| formula | functional | remark | result |
|---|---|---|---|
| Hg0.5Cd0.5S0.625Se0.375/InxGa1−xAs (x = 0.6875) heterojunction, coherently strained to (001)-oriented InP | ML-HSE06+SOC | this method failed a lab check | conduction band offset ΔEc (positive if lower in Hg0.5Cd0.5S0.625Se0.375) 0.31 eV |
| In0.875Al0.125As/AlAs0.3125Sb0.6875 on InP0.8125Sb0.1875(001) | ML-HSE06+SOC | this method failed a lab check | conduction band offset ΔEc (positive if lower in In0.875Al0.125As) 1.03 eV |
| CdS1−xSex (x = 0.5625)/In0.375Al0.125Ga0.5As heterojunction, coherently strained to (001)-oriented GaSb | ML-HSE06+SOC | this method failed a lab check | conduction band offset ΔEc (positive if lower in CdS0.4375Se0.5625) -0.05 eV |
| InxAl1−xAs (x = 0.5625)/AlAs heterojunction, coherently strained to (001)-oriented GaAs | ML-HSE06+SOC | this method failed a lab check | conduction band offset ΔEc (positive if lower in In0.5625Al0.4375As) 0.09 eV |
| Hg0.4375Cd0.5625S0.0625Se0.9375/Al0.1875Ga0.8125Sb on GaAs(001) | ML-HSE06+SOC | this method failed a lab check | conduction band offset ΔEc (positive if lower in Hg0.4375Cd0.5625S0.0625Se0.9375) 1.10 eV |
| MgS1−xTex (x = 0.6875)/In0.625Al0.0625Ga0.3125As0.75Sb0.25 heterojunction, coherently strained to (110)-oriented GaSb | ML-HSE06+SOC | this method failed a lab check | conduction band offset ΔEc (positive if lower in MgS0.3125Te0.6875) -1.40 eV |
| InxGa1−xAs (x = 0.8125)/In0.75Ga0.25As0.8125P0.1875 heterojunction, coherently strained to (001)-oriented InP | ML-HSE06+SOC | this method failed a lab check | conduction band offset ΔEc (positive if lower in In0.8125Ga0.1875As) 0.10 eV |
| AlxGa1−xP (x = 0.9375)/AlP1−xSbx (x = 0.1875) heterojunction, coherently strained to (001)-oriented GaAs0.875P0.125 | ML-HSE06+SOC | this method failed a lab check | conduction band offset ΔEc (positive if lower in Al0.9375Ga0.0625P) 0.12 eV |
| Hg0.1875Zn0.8125S0.4375Se0.5625/In0.25Al0.75As0.3125Sb0.6875 heterojunction, coherently strained to (001)-oriented GaSb | ML-HSE06+SOC | this method failed a lab check | conduction band offset ΔEc (positive if lower in Hg0.1875Zn0.8125S0.4375Se0.5625) 1.04 eV |
| AlAs0.0625Sb0.9375/In0.1875Al0.0625Ga0.75Sb on InAs(001) | ML-HSE06+SOC | this method failed a lab check | conduction band offset ΔEc (positive if lower in AlAs0.0625Sb0.9375) -0.42 eV |
| HgxZn1−xS (x = 0.5625)/GaAs1−xPx (x = 0.5625) heterojunction, coherently strained to (001)-oriented GaAs | ML-HSE06+SOC | this method failed a lab check | conduction band offset ΔEc (positive if lower in Hg0.5625Zn0.4375S) 1.09 eV |
| ZnTe/InAs1−xPx (x = 0.375) heterojunction, coherently strained to (001)-oriented ZnSe0.5Te0.5 | ML-HSE06+SOC | this method failed a lab check | conduction band offset ΔEc (positive if lower in ZnTe) -1.42 eV |
| InxAl1−xP (x = 0.625)/AlAs1−xPx (x = 0.875) heterojunction, coherently strained to (001)-oriented AlP | ML-HSE06+SOC | this method failed a lab check | conduction band offset ΔEc (positive if lower in In0.625Al0.375P) -0.20 eV |
| In0.3125Al0.5Ga0.1875N/Mg0.125Cd0.125Zn0.75O heterojunction, coherently strained to (10−10)-oriented GaN | ML-HSE06+SOC | this method failed a lab check | conduction band offset ΔEc (positive if lower in In0.3125Al0.5Ga0.1875N) -0.19 eV |
| Al0.75Ga0.25As0.5P0.5/In0.375Al0.625As0.5P0.5 heterojunction, coherently strained to (001)-oriented GaAs | ML-HSE06+SOC | this method failed a lab check | conduction band offset ΔEc (positive if lower in Al0.75Ga0.25As0.5P0.5) 0.17 eV |
| GaAs/AlxGa1−xAs (x = 0.1875) heterojunction, coherently strained to (110)-oriented InP | ML-HSE06+SOC | this method failed a lab check | conduction band offset ΔEc (positive if lower in GaAs) 0.15 eV |
| In0.3125Al0.125Ga0.5625P/Zn0.875Mg0.125Se on In0.125Ga0.875As(001) | ML-HSE06+SOC | this method failed a lab check | conduction band offset ΔEc (positive if lower in In0.3125Al0.125Ga0.5625P) -0.16 eV |
| In0.6875Ga0.3125As0.6875Sb0.3125/ZnxCd1−xSe (x = 0.375) heterojunction, coherently strained to (110)-oriented GaSb | ML-HSE06+SOC | this method failed a lab check | conduction band offset ΔEc (positive if lower in In0.6875Ga0.3125As0.6875Sb0.3125) 0.18 eV |
| InP/Cd0.875Mg0.125S0.8125Te0.1875 on InAs(001) | ML-HSE06+SOC | this method failed a lab check | conduction band offset ΔEc (positive if lower in InP) 0.08 eV |
| GaAs1−xSbx (x = 0.5625)/GaAs1−xSbx (x = 0.75) heterojunction, coherently strained to (001)-oriented InP | ML-HSE06+SOC | this method failed a lab check | conduction band offset ΔEc (positive if lower in GaAs0.4375Sb0.5625) 0.13 eV |
| InxGa1−xSb (x = 0.25)/In0.0625Al0.9375As0.125Sb0.875 heterojunction, coherently strained to (001)-oriented GaP0.25Sb0.75 | ML-HSE06+SOC | this method failed a lab check | conduction band offset ΔEc (positive if lower in In0.25Ga0.75Sb) 0.20 eV |
| Si1−xGex (x = 0.96875)/Si1−xGex (x = 0.6875) heterojunction, coherently strained to (001)-oriented Si0.5Ge0.5 | ML-HSE06+SOC | this method failed a lab check | conduction band offset ΔEc (positive if lower in Si0.03125Ge0.96875) -0.10 eV |
| In0.1875Al0.625Ga0.1875As/AlP1−xSbx (x = 0.9375) heterojunction, coherently strained to (001)-oriented GaSb | ML-HSE06+SOC | this method failed a lab check | conduction band offset ΔEc (positive if lower in In0.1875Al0.625Ga0.1875As) 0.64 eV |
| Si0.875Sn0.125/In0.3125Al0.6875As on In0.625Ga0.375P(001) | ML-HSE06+SOC | this method failed a lab check | conduction band offset ΔEc (positive if lower in Si0.875Sn0.125) 0.61 eV |
| InxGa1−xSb (x = 0.25)/GaSb heterojunction, coherently strained to (110)-oriented AlSb | ML-HSE06+SOC | this method failed a lab check | conduction band offset ΔEc (positive if lower in In0.25Ga0.75Sb) 0.03 eV |
| GaAs/InxAl1−xAs (x = 0.875) heterojunction, coherently strained to (001)-oriented GaAs | ML-HSE06+SOC | this method failed a lab check | conduction band offset ΔEc (positive if lower in GaAs) -0.41 eV |
| Ge/Hg0.125Zn0.875S0.875Se0.125 heterojunction, coherently strained to (001)-oriented GaAs | ML-HSE06+SOC | this method failed a lab check | conduction band offset ΔEc (positive if lower in Ge) -0.08 eV |
| ZnxCd1−xSe (x = 0.4375)/AlxGa1−xSb (x = 0.375) heterojunction, coherently strained to (001)-oriented InP | ML-HSE06+SOC | this method failed a lab check | conduction band offset ΔEc (positive if lower in Zn0.4375Cd0.5625Se) 0.80 eV |
| HgxMg1−xSe (x = 0.25)/ZnSe1−xTex (x = 0.9375) heterojunction, coherently strained to (001)-oriented In0.25Al0.75Sb | ML-HSE06+SOC | this method failed a lab check | conduction band offset ΔEc (positive if lower in Hg0.25Mg0.75Se) 0.82 eV |
| Mg0.3125Cd0.125Zn0.5625O/AlxGa1−xN (x = 0.5) heterojunction, coherently strained to (0001)-oriented GaN | ML-HSE06+SOC | this method failed a lab check | conduction band offset ΔEc (positive if lower in Mg0.3125Cd0.125Zn0.5625O) 0.88 eV |
| InxAl1−xP (x = 0.625)/Cd0.4375Mg0.5625S0.25Se0.75 heterojunction, coherently strained to (110)-oriented GaAs | ML-HSE06+SOC | this method failed a lab check | conduction band offset ΔEc (positive if lower in In0.625Al0.375P) -0.34 eV |
| Si1−xAlx (x = 0.09375)/Sn heterojunction, coherently strained to (001)-oriented Si0.75Ge0.25 | ML-HSE06+SOC | this method failed a lab check | conduction band offset ΔEc (positive if lower in Si0.90625Al0.09375) 0.29 eV |